Output of a DFT surrogate for real and hypothetical materials (not calculations).

When Pa-3 ZnSe2(100) on P63/mmc WSe2(0001) is calculated with ML-r²SCAN+rVV10 (remark: this method failed a lab check), the ideal work of separation (W<sub>sep</sub>) is 0.30 J m-2.
We ran ML-r²SCAN+rVV10 on Mn(C2H3O2)2·2H2O (C2/c) and found that its ΔH<sub>f</sub> is -0.83 eV atom⁻¹.
When V<sub>3</sub>ScRb<sub>2</sub>O<sub>12</sub> (#5) is calculated with ML-r2SCAN, the effective mass of holes is 11.2 m_0.
When an orthorhombic Cr<sub>3</sub>C<sub>2</sub>(100) contact on hexagonal BN(0001) is calculated with ML-r²SCAN+rVV10 with HSE06 band edges (remark: this method failed a lab check), the n-type Schottky barrier is 2.06 eV.